Crystal  Symmetry  Theory  Result
FrCd7Si8Pd2O27  C2/m  ML-DFT (r2SCAN)  high-frequency relative permittivity 3.8
Ba2Ra4Ca3Te9  Pc  ML-r2SCAN+rVV10 and HSE06  high-frequency relative permittivity 5.4
KBaScMoO6  P4/nmm  ML-DFT (r2SCAN)  optical dielectric constant calculated with r2SCAN 5.1
Cd3Al2Se6  R3  ML-hybrid DFT (HSE06)  high-frequency relative permittivity 5.5
Cs3ZnInSn3  P21/m  ML-r2SCAN0  high-frequency relative permittivity 7.8
LiAl(SeO4)2  C2  ML-hybrid DFT (HSE06)  high-frequency relative permittivity 2.4
Rb3Ag3W2O6F6  R-3  ML-DFT (r2SCAN)  optical dielectric constant calculated with r2SCAN 3.2
CaTa2O4  Pbcm  ML-DFT (r2SCAN)  optical dielectric constant calculated with r2SCAN 7.6
cesium hydrogen selenide  I4/m  ML-DFT (r2SCAN)  optical dielectric constant calculated with r2SCAN 3.3
Li2UW2O10  P-1  ML-r2SCAN and PBEsol  high-frequency relative permittivity 4.4
neltnerite (CaMn6SiO12)  -  ML-hybrid DFT (HSE06)  high-frequency relative permittivity 4.8
InPS4  I222  ML-r2SCAN and r2SCAN+rVV10  high-frequency relative permittivity 4.7